Estimated by a model fitted to DFT

| formula | system | method | binding energy (positive if they attract) (Zr_Si(-1) + Fe_i(-1) → Zr_Si–Fe_i(-2)) [eV] |
|---|---|---|---|
| alpha-quartz silica | Fe–Zr complex (Fe_i–Zr_Si) | ML-estimated HSE06 | 0.61 |